ML estimates for materials that may not exist (not calculations)

TbRh2Ge2 (I4/mmm) by ML-r²SCAN → C13 101 GPa
PbLi4Se4 (Cmcm, No. 63) by ML-r²SCAN → C13 21 GPa